These notes report only estimates from a machine-learned model of what the named methods would give, not calculations or measurements. Some random noise has been added.

Note that the surrogate HSE06 overall cluster binding energy (all species neutral, positive when more stable than the fully separated parts) for a vacancy with three S and one In on neighbouring lattice sites in Ge is about 6.81 eV.
Checked the surrogate HSE06 neutral-state binding energy for an extra Pt atom between lattice sites paired with substitutional S on the Si site at nearest-neighbour distance in silicon and got 1.54 eV.
What does surrogate HSE06 give for the pair binding energy of the first-neighbour pair formed by vanadium at an interstitial site and substitutional Cd on the Si site in silicon (remark: all defects neutral)? about 1.75 eV.
Density functional theory with surrogate HSE06 puts the pair stabilization energy (energy saved by combining two neutral defects into a neutral complex) for one S atom in an interstitial position directly beside the Pd-on-Si substitution in silicon at 1.6 eV.
The surrogate HSE06 data give the stepwise interstitial binding energy for Si containing the Au interstitial attached to a cluster of four Mg substituted next to a vacancy (remark: all defects neutral) as 4.2 eV.
For germanium containing an extra Pd atom between lattice sites attached to the dopant-decorated vacancy Mg2V, we find the surrogate HSE06 capture energy (drop in energy on adding one neutral interstitial to the neutral cluster) to be 2.3 eV.
Modelling a defect pair in Ge (Fd-3m) with a substitutional Sb atom next to substitutional Ru with surrogate HSE06, one finds that the defect binding energy (pair and separate parts all uncharged, positive means bound) is 1.2 eV.
The binding energy (neutral pair relative to its separate neutral parts, positive if bound) that surrogate HSE06 assigns to the 1NN complex of the Cu interstitial with the Pt-on-Ge substitution in Ge (Fd-3m) is 1.5 eV.
Surrogate HSE06 binding energy (drop in energy from two distant neutral defects to one neutral pair) for the 1NN complex of the F_Si substitutional defect with one Y atom in place of a host Ge atom in SiGe (F-43m): 4.0 eV.
Note that the surrogate HSE06 trap binding energy (last interstitial only, all species neutral, positive if trapped) for an interstitial Ta atom held at a dopant-vacancy complex of composition Bi3V in Ge (Fd-3m) is 1.66 eV.
Q: What is the surrogate HSE06 neutral complex binding energy for one C atom in an interstitial position adjacent to substitutional Y on the Si site in SiGe (F-43m)? A: 1.9 eV.
Property: neutral-interstitial binding energy; system: Si containing an extra Cu atom between lattice sites attached to a dopant-vacancy complex of composition Ge4V; surrogate HSE06 value: 3.6 eV.
The table lists the surrogate HSE06 defect-pair binding energy (all species neutral, positive for attraction) for a complex of one Ba atom in place of a host Ge atom and interstitial Ni at nearest-neighbour separation in germanium as 1.8 eV.
